A fitted model's guesses for real and hypothetical materials

At the ML-r2SCAN meta-GGA level, Pt2Sn3 on InP(110) shows an interface energy of 0.71 J/m².
At the ML-r2SCAN meta-GGA level, the Ti5Si3/diamond(111) metal-semiconductor junction shows an interface energy of 3.06 J/m².
At the ML-r2SCAN meta-GGA level, LaNi5 on Si(111) shows an interface energy of -1.33 J/m².
According to ML-r2SCAN meta-GGA, the Ti2Ga3/AlSb(110) metal-semiconductor junction has an interface energy of 1.05 J/m².
At the ML-r2SCAN meta-GGA level, the Pt2Ge/AlGaAs2(110) metal-semiconductor junction shows an interface energy of 0.25 J/m².
According to ML-r2SCAN meta-GGA, the ZrCu5/BP(001) metal-semiconductor junction has an interface energy of 0.87 J/m².
According to ML-r2SCAN meta-GGA, Pt5Ga3 on ZnO(0001) has an interface energy of 0.95 J/m².
According to ML-r2SCAN meta-GGA, the TaV2/AlGaSb2(110) metal-semiconductor junction has an interface energy of 0.58 J/m².
According to ML-r2SCAN meta-GGA, the SrSi/Ga2AsSb(001) metal-semiconductor junction has an interface energy of -0.56 J/m².
According to ML-r2SCAN meta-GGA, the V2C/AlP(001) metal-semiconductor junction has an interface energy of 1.52 J/m².
According to ML-r2SCAN meta-GGA, Ta2Se on GaN(0001) has an interface energy of 0.62 J/m².
According to ML-r2SCAN meta-GGA, the NbZn3/CdSe(000-1) metal-semiconductor junction has an interface energy of 0.65 J/m².
According to ML-r2SCAN meta-GGA, the Ir/SiGe(001) metal-semiconductor junction has an interface energy of -1.15 J/m².
At the ML-r2SCAN meta-GGA level, the ErSb/AlN(000-1) metal-semiconductor junction shows an interface energy of 1.63 J/m².
According to ML-r2SCAN meta-GGA, the MgY/CdZnTe2(110) metal-semiconductor junction has an interface energy of -1.22 J/m².
At the ML-r2SCAN meta-GGA level, NbCr2 on ZnS(001) shows an interface energy of 0.64 J/m².